Crystal  Symmetry  Case  Functional  Remark  Result
PaRb2Se6Y2  C2/m  -  ML-r2SCAN+rVV10  -  electron band mass 1.8 m₀
Cu7LiO32Rb16V8  P-6m2  (0001) slab, from the bulk band edges  ML-r²SCAN  -  IP 3.1 eV
junction between indium arsenide and GaSb0.75P0.25 on InP(001)  -  -  ML-HSE06 with spin–orbit coupling  this method failed a lab check  ΔE_c (GaP0.25Sb0.75 relative to InAs) 0.9 eV
CuGa4InTe8  P-42m  -  ML-r2SCAN+rVV10  without LO-TO splitting  maximum zone-center phonon frequency (no LO-TO splitting) 230 cm⁻¹
melt-quenched amorphous SiHfON (20 at.% Si, 17.7 at.% Hf, 36.1 at.% O and 26.2 at.% N)  -  -  ML-r2SCAN with HSE06's shift  a learned potential made the glass; this method failed a lab check  estimated optical band gap (Tauc) 4.0 eV
chromium(110) bonded to Ga-terminated Ti2GaC(0001)  -  -  ML-r2SCAN+rVV10  this method failed a lab check  work of separation W_sep 3.6 J/m^2
CoNbSn  Cmcm  (0 1 0) slab  ML-r²SCAN  -  vacuum work function 4.5 eV
Co3CrInO12V3  P2/c  one cobalt and one vanadium atom with their lattice sites swapped, charge: 0  ML-r2SCAN+U  -  antisite pair formation energy (nearby sites) 1.0 eV